Estimated by a model fitted to DFT

ML-estimated HSE06 predicts that Sn on Ga's site next to interstitial O in wurtzite GaN (space group P63mc) has a binding energy of the complex (isolated defects minus complex) for Fermi level in the middle of the gap of -0.04 eV.

surrogate HSE06 gives the bismuth-boron pair (Bi_C–B_Si) in 4H-SiC a binding energy of the complex (isolated defects minus complex) for (B_Si-Bi_C) (q = +2) from B_Si (q = 0) + Bi_C (q = +2) of 2.42 eV.

surrogate HSE06 predicts that the titanium-boron pair (Ti_Ga–B_Ga) in GaAs (remark: shallow levels aren't counted) has a charge-state transition level (0/+1) referenced to the VBM of 0.61 eV.

ML-r2SCAN gives the rhenium–vacancy pair moving on the aluminum sublattice in Al2O3 (space group C2/m) (θ-phase, +1 charge state) a migration barrier of 3.13 eV.

surrogate HSE06 predicts that the antimony-nitrogen pair (Sb_Ga–N_P) in GaP has a binding energy of the complex (isolated defects minus complex) for (N_P-Sb_Ga) (q = 0) from N_P (q = 0) + Sb_Ga (q = 0) of 0.73 eV.

ML-estimated HSE06 gives the oxygen-carbon pair (O_i–C_O) in monoclinic Ga2O3 (remark: shallow levels aren't counted) a charge-state transition level (−2/0) referenced to the VBM of 3.79 eV.

surrogate HSE06 gives the chlorine-nitrogen pair (Cl_i–N_C) in cubic diamond (C) (remark: shallow levels aren't counted) a charge-state transition level (+1/+2) referenced to the VBM of 0.64 eV.

ML-HSE06 predicts that N on O's site next to Ta on Y's site in cubic Y2O3 (space group Ia-3) (remark: shallow levels aren't counted) has a charge-state transition level (+2/+4) under the CBM of 4.47 eV.

ML-estimated HSE06 predicts that the yttrium-antimony pair (Y_Mg–Sb_Mg) in MgO has a binding energy of the complex (isolated defects minus complex) for (Sb_Mg-Y_Mg) (q = -1) from Sb_Mg (q = -1) + Y_Mg (q = 0) of 0.86 eV.

ML-estimated HSE06 predicts that the tungsten-molybdenum pair (W_Al–Mo_La) in rhombohedral perovskite AlLaO3 has a binding energy of the complex (isolated defects minus complex) for (Mo_La-W_Al) (q = -3) from Mo_La (q = -2) + W_Al (q = -1) of 1.1 eV.

ML-estimated r2SCAN gives the selenium–vacancy pair moving on the silicon sublattice in Si (-1 charge state) a migration barrier of 1.72 eV.

estimated HSE06 gives the zinc-lithium pair (Zn_Ge–Li_Ge) in rutile GeO2 (space group P42/mnm) (remark: shallow levels aren't counted) a charge-state transition level (−3/−2) referenced to the VBM of 1.97 eV.

ML-estimated HSE06 gives the fluorine-tellurium pair (F_i–Te_N) in sinoite (Si2N2O) (remark: shallow levels aren't counted) a charge-state transition level (+1/+2) referenced to the VBM of 0.44 eV.

surrogate HSE06 predicts that C_i migration in Sc2O3 (space group Ia-3) (bixbyite, +2 charge state) has a migration barrier of 1.76 eV.

ML-estimated HSE06 gives the rhenium-lanthanum pair (Re_Hf–La_Hf) in m-HfO2 a binding energy of the complex (isolated defects minus complex) for Fermi level at the host's own trapped hole's level of -0.09 eV.

ML-predicted HSE06 gives O on N's site next to P on N's site in β-Si3N4 (space group P63/m) (remark: shallow levels aren't counted) a charge-state transition level (+1/+2) under the CBM of 5.53 eV.

surrogate HSE06 gives the chromium-aluminum pair (Cr_i–Al_Zn) in ZnTe a binding energy of the complex (isolated defects minus complex) for (Al_Zn-Cr_i) (q = +1) from Al_Zn (q = +1) + Cr_i (q = 0) of 0.2 eV.

estimated HSE06 predicts that the vacancy-aluminum pair (V_Ga–Al_In) in ZnGaInO4 (space group P2/m) (atomically ordered alloy) has a binding energy of the complex (isolated defects minus complex) for neutral pair from neutral constituents of 0.18 eV.

ML-predicted HSE06 predicts that the vacancy-calcium pair (V_Be–Ca_Be) in wurtzite BeO has a binding energy of the complex (isolated defects minus complex) for Fermi level in the middle of the gap of 0.75 eV.

estimated HSE06 gives the nickel-zirconium pair (Ni_i–Zr_Al) in AlN a binding energy of the complex (isolated defects minus complex) for (Zr_Al-Ni_i) (q = 0) from Zr_Al (q = 0) + Ni_i (q = 0) of 0.69 eV.

ML-HSE06 gives the yttrium-niobium pair (Y_Si–Nb_Si) in alpha-quartz SiO2 a binding energy of the complex (isolated defects minus complex) for (Nb_Si-Y_Si) (q = 0) from Nb_Si (q = +1) + Y_Si (q = -1) of 1.33 eV.

ML-r2SCAN predicts that the zinc–vacancy pair moving on the nitrogen sublattice in TaN (space group P-6m2) (WC-type) has a migration barrier of 4.85 eV.

ML-r2SCAN gives B migration by the interstitial mechanism in CdTe (space group F-43m) (zinc-blende, charge -1) a migration barrier of 0.76 eV.

surrogate HSE06 predicts that In_i migration in ZrSiO4 (space group I41/amd) (zircon-type, +1 charge state) has a migration barrier of 0.2 eV.

ML-HSE06 gives Sr on Hf's site next to Te on O's site in HfZrO4 (space group Pc) (an ordered alloy) (remark: shallow levels aren't counted) a charge-state transition level (−4/−2) referenced to the VBM of 5.44 eV.

estimated HSE06 predicts that B on La's site next to S on O's site in hexagonal La2O3 (space group P-3m1) has a binding energy of the complex (isolated defects minus complex) for Fermi level in the middle of the gap of 1.52 eV.

ML-estimated HSE06 gives interstitial H next to interstitial N in 2H-WS2 (space group P63/mmc) a binding energy of the complex (isolated defects minus complex) for Fermi level at the conduction band minimum of 1.78 eV.

surrogate HSE06 gives the beryllium-beryllium pair (Be_Zn–Be_Zn) in ZnO a binding energy of the complex (isolated defects minus complex) for (Be_Zn-Be_Zn) (q = 0) from Be_Zn (q = 0) + Be_Zn (q = 0) of -0.08 eV.

surrogate r2SCAN predicts that Sb_i migration in Cu2O (space group Pn-3m) (cuprite, +5 charge state) has a migration barrier of 1.51 eV.

surrogate HSE06 predicts that Pt_i migration in ZrO2 (space group P21/c) (monoclinic, +4 charge state) has a migration barrier of 3.49 eV.

estimated HSE06 gives a vanadium interstitial adjacent to nitrogen on the oxygen site in zircon-type HfSiO4 a binding energy of the complex (isolated defects minus complex) for (N_O-vanadium_i) (q = +3) from N_O (q = 0) + vanadium_i (q = +3) of 0.69 eV.

ML-estimated r2SCAN gives H_i migration in BAs (space group F-43m) (zinc-blende, -1 charge state) a migration barrier of 1 eV.